{"formula": "CeZn3", "sg": "Immm", "xc": "ML-DFT-r2SCAN", "permittivity at 633 nm (ε1)": -5.2}
{"formula": "InNi2Pd2", "sg": "Immm", "xc": "ML-DFT-r2SCAN", "permittivity at 633 nm (ε1)": -7.8}